Estimated by a model fitted to DFT

formula & case & theory & result \\
\hline
ZnO & Al substituting for Zn paired with Si substituting for O & ML-estimated HSE06 & complex binding energy for (Al_{Zn}-Si_{O})^{5+} formed from Al_{Zn}^{+} + Si_{O}^{4+} (energy cost of separating the pair) -1.6 eV \\
GaN & Al substituting for Ga paired with Te substituting for N & estimated HSE06 & complex binding energy for (Al_{Ga}-Te_{N})^{2+} formed from Al_{Ga}^{0} + Te_{N}^{2+} (energy cost of separating the pair) 0.04 eV \\